# Surrogate-model predictions for materials that may not exist (not first-principles results)

ML-r²SCAN+rVV10 run on C₁₃H₁₂Cl₃B₃Zn (space group P-1) finished: crystallographic density D_x = 1.68 g/cc